Estimates, from a fitted model

Columns: ML-estimated Debye temperature [kelvins]; ML-estimated Young's modulus [GPa]
Fe4 Ge11 Mn1 Y1 390 170
Ir2 Rh15 Se15 270 130
Co1 Fe1 O3 580 250
Ba0.92Ni4Sb3Sn9 260 110
Se8 Ta5 210 100
Na2Cu5Si4O14 (P-1) 460 100
Ni2 Si1 V1 330 160
As2 Ca1 Mn2 O2 Sr2 270 100